tetragonal potassium vanadium chloride (K<sub>4</sub>VCl<sub>6</sub>) (P4/mnc, No. 128) | ML-r²SCAN+U+rVV10 shifted to the HSE06 gap | ordinary index n<sub>o</sub> at 589 nm (E ⊥ c): 1.6
rhombohedral AgTh<sub>2</sub>(PO<sub>4</sub>)<sub>3</sub> (R-3c, No. 167) | ML-r²SCAN shifted to the HSE06 gap | ordinary index n<sub>o</sub> at 589 nm (E ⊥ c): 1.7